# Properties predicted by machine learning

Compound, Symmetry, Theory, Re(ε) at 633 nm
Zr3NiPdAuGa3, P-6, ML-DFT-r2SCAN, 3.6